formula; functional; areal energy density of the interface [J/m²]
interface between HfSn and Si(100), with Ge segregated at the interface; ML-r²SCAN; 0.6
interface between VZn3 and ZnO(0001); ML-r²SCAN; 0.9
interface between ZrRu and Ga2AsSb(001); ML-r²SCAN; 0.6
interface between RhSi and 4H-SiC(000-1); ML-r²SCAN; 1.8
interface between MgPd and 3C-SiC(110); ML-r²SCAN; 2.2
interface between Yb and β-Ga2O3(001); ML-r²SCAN; -6.1
Nb3Au2 on β-Ga2O3(001); ML-r²SCAN; -0.4
interface between TaRu and Si(110), with Sn segregated at the interface; ML-r²SCAN; 0.2
MgEr on Ga2AsP(110); ML-r²SCAN; -1.8
interface between YSb and InP(110); ML-r²SCAN; -0.1
interface between HfGe2 and SiGe(100); ML-r²SCAN; 1.0
Pt2Ge on diamond(001); ML-r²SCAN; 4.0
interface between NbB2 and Si(100), with Al segregated at the interface; ML-r²SCAN; 1.4
Y on InGaP2(001); ML-r²SCAN; -3.8
interface between Zr2Ga and Ge(111); ML-r²SCAN; -0.3
interface between TiZn2 and c-BN(001); ML-r²SCAN; 3.1
interface between Nb3Pt and BP(001); ML-r²SCAN; 1.3
interface between BaSi and 6H-SiC(0001); ML-r²SCAN; 1.8
interface between ZrNi and CdSe(10-10); ML-r²SCAN; -0.3
VPd3 on AlP(001); ML-r²SCAN; 0.3
interface between TaIr and SiGe(100); ML-r²SCAN; 0.7
Sn on AlAs(001); ML-r²SCAN; 0.5
interface between Ti2Pd and Ga2AsP(110); ML-r²SCAN; 0.1
PtGe on c-BN(001); ML-r²SCAN; 4.6